Rough figures, taken from calculations and perturbed at random

monoclinic ZrO2, Al occupying one Zr site as a nearest neighbour of Ca occupying one Zr site by approximate HSE06 (remark: the host may rearrange around Al_Zr–Ca_Zr(0); the host may rearrange around Al_Zr–Ca_Zr(-1)) → 0/-1 charge-state transition energy above the VBM 0.91 eV
Ge-I, one N atom in place of a host Ge atom in the first coordination shell of Si substituting for Ge by approximate HSE06 → ε(+1/0) above the valence band maximum -0.17 eV
monoclinic HfO2, W on Hf's site next to interstitial H by approximate HSE06 (remark: some electrons of W_Hf–H_i(-2) may be the host's own; some electrons of W_Hf–H_i(-3) may be the host's own) → transition level above valence band (-2/-3) 5.04 eV
4H-SiC [P63mc], interstitial F next to interstitial O by approximate HSE06 → transition level for +1/-1 relative to the VBM 1.41 eV
C [Fd-3m], Be_C-V_C pair by approximate HSE06 → ε(0/-1) − E_V 1.92 eV
sapphire (Al2O3), V_O-V_O pair by approximate HSE06 (remark: v_O–v_O(-4) may not be converged; the host may rearrange around v_O–v_O(-4)) → E(-2/-4) − E_VBM 7.86 eV
bixbyite Sc2O3, complex of fluorine at an oxygen site and a V_Sc vacancy by approximate HSE06 (remark: at or just beyond a band edge in HSE06) → -2/-4 ionization level above the VBM 5.55 eV
tetragonal rutile SnO2, Ga_Sn-Nb_Sn complex by approximate HSE06 → (+1/0) level measured from the valence band maximum 0.37 eV